Neural-network predictions (not first-principles results).

Q: What does an ML model of a dielectric-dependent hybrid+SOC give for LaScO3/BaTiO3, (001) orientation, at the in-plane lattice constant of SrTiO3 (remark: this method failed a lab check)?
A: The valence band step from the second layer to the first layer is -0.2 eV.

Task: estimate the ML model of a dielectric-dependent hybrid+SOC result for PbZr0.5Ti0.5O3/K0.5Ag0.5Nb0.75Sb0.25O3, (001) orientation, at the in-plane lattice constant of PbHfO3 (remark: this method failed a lab check).
Answer: valence band step from the second layer to the first layer 0.7 eV